Q: What does ML-r²SCAN give for a single Sb ↔ Mg site swap in MgLaSbO (space group I-4m2) (charge: 0)?
A: The formation energy of a close antisite pair is 4.42 eV.

Task: estimate the ML-r2SCAN+U+rVV10 result for MnB2O4 (space group P-1).
Answer: m_h 7.6 m₀

Q: What does ML-r²SCAN give for Zn2Ru6CrV3 (space group Pm)?
A: The Drude plasma energy ħΩ_p is 2.64 eV.

Task: estimate the ML model of an optimally tuned hybrid with spin-orbit coupling result for Zn9Sb3O5F17 (space group P2).
Answer: predicted energy gap 6.01 eV

Q: What does ML-r2SCAN+rVV10 give for Ga5Zn4CsS12(-431) surface (space group P1)?
A: The E_surf is 0.65 J/m2.

Q: What does ML-r²SCAN give for amorphous Ta58Si36Ti6 oxide (remark: a learned potential made the glass)?
A: The static k value is 11.3.

Q: What does an ML model of a dielectric-dependent hybrid + SOC give for β-Al1.5In0.5O3/β-Al0.75Ga1.25O3 on β-Al0.25Ga1.75O3(010) (remark: this method failed a lab check)?
A: The conduction band offset ΔE_c (positive if lower in β-Al1.5In0.5O3) is 0.01 eV.

Task: estimate the ML-DD-RSH-CAM result for Sb on Te's site in RuTe2 (space group Pnnm) (remark: further charges may be stable).
Answer: transition level ε(0/−) measured from the VBM 0.00 eV